At the ML-r²SCAN+U level, Mg₃Fe₂O₆(001) (I4/mmm) (from the bulk band edges) shows an ionization potential of 5.31 eV.
At the ML-r²SCAN+rVV10 level, the (20-1) surface of KZrS2F (P21/m) shows an ionization potential of 5.49 eV.
According to ML-r2SCAN meta-GGA, a solid solution of chromium in copper at a temperature of 850 K has a free energy of segregation to grain boundaries of -0.30 eV.
According to ML-r²SCAN+U, Cu4SiGeO8 (Fddd) (at 300 K) has an isotopically pure lattice thermal conductivity of 8.4 W/(m K).
According to ML-r²SCAN with hybrid band edges, an amorphous Y₀.₇Hf₀.₃O₁.₂N₀.₃/4H-SiC gate stack (remark: a learned potential made the glass; this method failed a lab check) has an electron barrier of 0.04 eV.
According to ML-r2SCAN meta-GGA, TiHf₇O₁₆(2-1-13) (R-3) has a surface energy of 1.29 J/m².
According to ML-r²SCAN+rVV10, C14H15NO3 (P21/m) has a mean electron mass of 6.3 electron masses.
At the ML-r2SCAN meta-GGA level, TiOs3O8 (Immm) shows a mean linear thermal expansion at 300 K of 4.1 ppm/K.
At the ML-r2SCAN meta-GGA level, Y₆Mg₅Sb (Cmmm) shows a shear modulus of 27.2 GPa.
At the ML-r2SCAN meta-GGA level, the (01-12) surface of NaCa3OsO6 (P3221) (from the bulk band edges) shows an ionization potential of 3.38 eV.
At the ML-r²SCAN+rVV10 level, PBGeOxNy glass (P:B:Ge = 51:37:12, O:N = 50:50) (remark: a learned potential made the glass) shows a formation energy of -1.48 eV/atom.
At the ML-r²SCAN with HSE06 band edges level, the V₂H/Ga₂AsSb(110) interface (remark: this method failed a lab check) shows an electron barrier of 0.03 eV.
According to ML-r²SCAN+rVV10, CdInBS₄(114) (I-4) has an ionization potential of 6.30 eV.
According to ML-r²SCAN+rVV10 with HSE06 band edges, a film of orthorhombic CrSBr(001) on rhombohedral GeSb₂Te₄(0001), lattice match 2 has a valence offset (film less substrate) of -1.75 eV.
At the ML-r2SCAN meta-GGA level, the (0001) surface of N2CuSn4 (R-3m) shows a work function of 4.29 eV.
At the ML-r²SCAN+rVV10 level, NaAcO₂(100) (Fd-3m) shows an ionization potential of 3.64 eV.
At the ML-r²SCAN+rVV10 with HSE06 band edges level, a film of cubic NaCl(100) on trigonal BaMg₂Bi₂(0001) shows a valence offset (film less substrate) of -5.06 eV.
At the ML-r2SCAN meta-GGA level, neutral V_{F} in Tl₃Zn₂PdF₉ (P-3m1) (F-rich limit) shows a defect formation energy of 3.99 eV.
According to ML-r²SCAN+rVV10 with HSE06 band edges, a film of Ru(0001) on MgO(110) has an electron barrier of 3.14 eV.
At the ML-HSE06+SOC level, In0.6875Al0.3125As0.375P0.625/GaAs0.375Sb0.625 on GaAs(001) (remark: this method failed a lab check) shows a hole barrier from the first layer into the second of -1.07 eV.
According to ML-r2SCAN meta-GGA, SiYMgOxNy glass (Si:Y:Mg = 51:34:15, O:N = 83:17) (remark: a learned potential made the glass) has a formation energy of -2.90 eV/atom.
At the ML-r²SCAN with HSE06 band edges level, Rh_{S} in wurtz-stannite Ag₂CdSiS₄ (at the allowed chemical potentials that minimize its formation energy) (remark: further charges may be stable) shows a formation energy with Fermi level in mid gap of 2.59 eV.
According to ML-r2SCAN meta-GGA, CaV₂Si₃Rh₃ (P-6) has a plasma frequency of 1.57 eV.
According to an ML model of a dielectric-dependent hybrid+SOC, β-Sc2O3/β-Al0.25Ga1.75O3 on β-Al0.25Ga1.75O3(−201) (remark: this method failed a lab check) has a hole barrier from the first layer into the second of 0.09 eV.